Provenance: each value below was estimated by a machine-learned model emulating the named method, and none was calculated or measured. Some random noise has been added.

ML-HSE06 predicts the binding energy (cost of moving the two defects far apart, all species neutral) for a single F interstitial and an extra Fe atom between lattice sites in adjacent positions in the zinc-blende GaAs lattice to be 1.3 eV.
Our ML-HSE06 estimate of the pair binding strength (energy by which the neutral pair lies below its separate neutral constituents) for a single Ta interstitial and the Pd-on-Cd substitution on neighbouring sites in CdTe (F-43m) is 2.0 eV.
This section concerns a complex of Te substituting for O and vanadium at an interstitial site at nearest-neighbour separation in SnO (remark: all defects neutral), whose pair binding energy in ML-HSE06 is -1.1 eV.
System: the first-neighbour pair formed by a single Nb adatom and a single C adatom in monolayer MoTe2; functional: ML-HSE06; neutral complex binding energy: 1.4 eV.
System: a pair of adjacent defects in α-Al2O3 comprising one Sc atom in an interstitial position and the C-on-O substitution; functional: ML-HSE06; pair stabilization energy (energy saved by combining two neutral defects into a neutral complex): about 6.9 eV.
Next is a defect pair in zinc-blende GaP with one W atom in an interstitial position next to interstitial Al, where ML-HSE06 puts the pair binding energy (energy of the isolated neutral defects minus that of the neutral pair) at about 0.75 eV.
For S occupying one N site as a nearest neighbour of one Sb atom in place of a host N atom in Si3N4, we find the ML-HSE06 complex binding energy (sum of the two neutral formation energies minus that of the neutral pair) to be 0.0 eV.
If you need the neutral-state binding energy for interstitial F next to substitutional Bi on the O site in anatase TiO2, ML-HSE06 gives 3.0 eV.
[ML-HSE06] The binding energy (separated minus paired, all defects neutral) for β-Ga2O3 containing interstitial Al and an interstitial Cr atom as nearest neighbours is about -0.66 eV.
Note that the ML-HSE06 binding energy (cost of moving the two defects far apart, all species neutral) for an empty Ga lattice site directly beside one C atom in place of a host Ga atom in GaSb (F-43m) is about 0.5 eV.
Result for a single O interstitial and an interstitial Na atom on neighbouring sites in β-Si3N4 (remark: all defects neutral), ML-HSE06 level, binding energy: about 3.38 eV.
Note that the ML-HSE06 complex binding energy (sum of the two neutral formation energies minus that of the neutral pair) for the B interstitial paired with one C atom in an interstitial position at nearest-neighbour distance in BAs is 3.2 eV.
The binding energy (cost of moving the two defects far apart, all species neutral) obtained with ML-HSE06 for Na substituting for Al adjacent to interstitial Ti in AlAs (F-43m) is 2.58 eV.
